Surrogate-model predictions for known or invented materials (not simulated directly)

We ran ML-r²SCAN+rVV10 on Mo(110) in contact with B-type pentoxide-structured Ta$_2$O$_5$(100) (remark: this method failed a lab check) and found that its work of interfacial separation per unit area is 2.0 J/m^2.
When a dilute S impurity in fcc Sc is calculated with ML-DFT (r2SCAN), the solution energy relative to the elemental solute is -2.4 eV.